Learned estimates of DFT results:

With ML-r2SCAN+U, we obtain for BZT (Ta2ZnBa3O9) (remark: without LO-TO splitting) a highest Γ-point phonon frequency of 820 cm^-1.

With ML-r2SCAN, we obtain for monoclinic VLiCs2O4 in P21/m (remark: without LO-TO splitting) a highest Γ-point phonon frequency of 884 cm^-1.